Learned estimates of DFT results for materials that may not exist (not simulated directly)

[ML-r²SCAN] Ba3Sc2O5S (space group P4/mmm), at 300 K: tunnelling percent of conductivity = 8.5
[ML-r2SCAN+rVV10] LiCu2VS4 (space group P3), at 300 K: tunnelling percent of conductivity = 2.7
[ML-r2SCAN+rVV10] Rb₂SnAs₂S₆ (space group Fddd, No. 70), for T = 300 K: tunnelling percent of conductivity = 25.7
[ML-r²SCAN] wurtz-stannite Ag₂CdSnS₄, for T = 300 K: tunnelling percent of conductivity = 17.9
[ML-r2SCAN+U] BaCaFe(PO4)2 (space group P-1), at 300 K: tunnelling percent of conductivity = 18.6
[ML-r²SCAN] SrZrV₂O₈ (space group I-4m2, No. 119), for T = 300 K: tunnelling percent of conductivity = 11.8
[ML-r²SCAN] La₃CdSbS₇ (space group P6₃, No. 173), for T = 300 K: tunnelling percent of conductivity = 25.3
[ML-r²SCAN] indium titanate (space group Cmc2₁, No. 36), for T = 300 K: tunnelling percent of conductivity = 13.0